Estimates from a network trained on simulations for materials that may not exist

Formula & Symmetry & Method & Resistivity ρ at 300 K [μΩ·cm] \\
\hline
intermetallic Cd$_{2}$Mg$_{3}$In$_{3}$ & R3m, #160 & ML-DFT (r2SCAN) & 9 \\
intermetallic ScPdSr & Pnma, #62 & ML-DFT (r2SCAN) & 68 \\
Zr6Ir5Cu & Immm & ML-DFT (r2SCAN) & 48 \\
zirconium vanadium nitride (Zr$_{5}$V$_{3}$N$_{8}$) & R-3m, #166 & ML-DFT (PBEsol) & 58 \\
Ho$_{6}$ScAgSn$_{2}$Te$_{5}$ & Amm2, #38 & ML-DFT (r2SCAN) & 41 \\
scandium aluminum carbide (Sc$_{6}$Al$_{2}$C) & Fm-3m, #225 & ML-DFT (r2SCAN) & 77 \\
Sc$_{5}$Ge$_{3}$S & P6$_{3}$/mcm, #193 & ML-DFT (r2SCAN) & 104 \\
yttrium nitride (Y$_{4}$N$_{3}$) & R-3m, #166 & ML-DFT (PBEsol) & 23 \\
Tm8Re4Ge3B21 & Pbam & ML-DFT (r2SCAN) & 84 \\
Ag$_{8}$Al$_{4}$Pr & No. 139 & ML-DFT (r2SCAN) & 19 \\
intermetallic Au$_{3}$Al & Fm-3m, #225 & ML-DFT (PBEsol) & 9 \\
intermetallic La$_{6}$InSn & P4/mmm, #123 & ML-DFT (r2SCAN) & 91 \\
europium palladium silicide (EuPd$_{2}$Si$_{2}$) & I4/mmm, #139 & ML-DFT (PBEsol) & 21 \\
platinum monobismuthide & P6$_{3}$/mmc, #194 & ML-PBEsol + spin-orbit coupling & 15 \\
Hf3Tc2Zn & P-3m1 & ML-DFT (r2SCAN) & 17 \\
tantalum tin carbide (Ta$_{3}$Sn$_{2}$C$_{3}$) & I4/mmm, #139 & ML-DFT (r2SCAN) & 24 \\
intermetallic Hf$_{4}$Fe$_{3}$Ru & P4/mmm, #123 & ML-DFT (r2SCAN) & 10 \\
barium iridium silicide (BaIr$_{2}$Si$_{2}$) & I4/mmm, #139 & ML-DFT (r2SCAN) & 19 \\
Pd4B3Sn5 & P63/mmc & ML-DFT (r2SCAN) & 23 \\
intermetallic Pd$_{5}$Cu$_{2}$Al & Cmmm, #65 & ML-DFT (r2SCAN) & 6 \\
CsBaAu4 & P6/mmm & ML-DFT (r2SCAN) & 24 \\
Al8Ga7Fe9Co6 & P21/m & ML-DFT (PBEsol) & 54 \\
intermetallic CsCu$_{7}$ & P-3m1, #164 & ML-DFT (r2SCAN) & 10 \\
Hf$_{8}$Ti$_{4}$Ge$_{3}$Pd$_{21}$ & R3m, #160 & ML-DFT (PBEsol) & 117 \\